ML estimates for known or invented materials (not calculations):

According to ML-r2SCAN with HSE06 band edges, Mg on Ti's site in TiO2 (Pca21) (remark: further charges may be stable) has a (0/−) thermodynamic transition level above the valence band edge of 0.73 eV.
At the ML-DD-RSH-CAM level, a Se vacancy in ordered GeSe1.5S0.5 (P3m1, trigonal) (remark: further charges may be stable) shows a (0/−) thermodynamic transition level above the valence band edge of 1.02 eV.
At the ML-r2SCAN with HSE06 band edges level, an interstitial H atom in Cr2GaRbO8 (C2/m, monoclinic) (remark: further charges may be stable) shows a (0/−) thermodynamic transition level above the valence band edge of 3.81 eV.
According to ML-r2SCAN+rVV10 with HSE06 band edges, a Se vacancy in ordered Mg0.5Hg0.5Se (Cm, monoclinic) (remark: further charges may be stable) has a (0/−) thermodynamic transition level above the valence band edge of 1.56 eV.
At the ML-HSE06 level, a Se-on-Hf antisite defect in HfBaSe3 (P63cm, hexagonal) (remark: further charges may be stable) shows a (0/−) thermodynamic transition level above the valence band edge of 0.72 eV.
At the ML-HSE06 level, C on P's site in SrPO2Cl (Cmcm) (remark: further charges may be stable) shows a (0/−) thermodynamic transition level above the valence band edge of 2.08 eV.
According to ML-HSE06, In at the Cd position in MnCdTe2 (R3m, rhombohedral) (remark: further charges may be stable) has a (0/−) thermodynamic transition level above the valence band edge of 1.59 eV.
At the ML-HSE06 level, Li at the Hg position in ordered HgGeAs0.5P1.5 (C2, monoclinic) (remark: further charges may be stable) shows a (0/−) thermodynamic transition level above the valence band edge of 0.00 eV.
At the ML-HSE06 level, an Ag vacancy in Ag4NiFeV2S8 (Pmm2, orthorhombic) (remark: further charges may be stable) shows a (0/−) thermodynamic transition level above the valence band edge of 0.13 eV.
According to ML-r2SCAN with HSE06 band edges, Hf on Bi's site in Bi2Se6O21 (P-1) (remark: further charges may be stable) has a (0/−) thermodynamic transition level above the valence band edge of 2.72 eV.
According to ML-HSE06, F on O's site in Na2HfSi2O7 (P-1) (remark: further charges may be stable) has a (0/−) thermodynamic transition level above the valence band edge of 5.68 eV.
At the ML-r2SCAN with HSE06 band edges level, Sr on In's site in SrIn2O4 (Pnma) (remark: further charges may be stable) shows a (0/−) thermodynamic transition level above the valence band edge of 1.05 eV.
According to ML-HSE06, Be on Te's site in Be2TeSe (P-4m2) (remark: further charges may be stable) has a (0/−) thermodynamic transition level above the valence band edge of 1.82 eV.
According to ML-r2SCAN with HSE06 band edges, Ni at the Ce position in InCe3S6 (Cm, monoclinic) (remark: further charges may be stable) has a (0/−) thermodynamic transition level above the valence band edge of 0.92 eV.
At the ML-HSE06 level, an O vacancy in SeO3 (R-3c, rhombohedral) (remark: further charges may be stable) shows a (0/−) thermodynamic transition level above the valence band edge of 1.88 eV.
According to ML-r2SCAN+rVV10 with HSE06 band edges, N at the S position in TcReSe2S2 (P-6m2, hexagonal) (remark: further charges may be stable) has a (0/−) thermodynamic transition level above the valence band edge of 0.38 eV.
According to ML-HSE06, a W vacancy in W2Se9 (P-1, triclinic) (remark: further charges may be stable) has a (0/−) thermodynamic transition level above the valence band edge of 0.79 eV.
According to ML-HSE06, a Si vacancy in Au2BeSiSe4 (I222, orthorhombic) (remark: further charges may be stable) has a (0/−) thermodynamic transition level above the valence band edge of 0.55 eV.
At the ML-HSE06 level, Mg at the Ga position in GaFeN2 (Cc, monoclinic) (remark: further charges may be stable) shows a (0/−) thermodynamic transition level above the valence band edge of 0.17 eV.
At the ML-HSE06 level, a Cu-on-Na antisite defect in TiCu3NaS4 (P-43m, cubic) (remark: further charges may be stable) shows a (0/−) thermodynamic transition level above the valence band edge of 2.42 eV.
According to ML-HSE06, Al at the Ge position in SrCaGe (P-62m, hexagonal) (remark: further charges may be stable) has a (0/−) thermodynamic transition level above the valence band edge of 0.25 eV.
At the ML-HSE06 level, Co at the In position in InP (F-43m, cubic) (remark: further charges may be stable) shows a (0/−) thermodynamic transition level above the valence band edge of 0.17 eV.
According to ML-HSE06, F at the O position in Na2RbBO3 (Pmmn, orthorhombic) (remark: further charges may be stable) has a (0/−) thermodynamic transition level above the valence band edge of 4.54 eV.
At the ML-DD-RSH-CAM level, S at the Sb position in Na3SbO3 (I-43m, cubic) (remark: further charges may be stable) shows a (0/−) thermodynamic transition level above the valence band edge of 4.38 eV.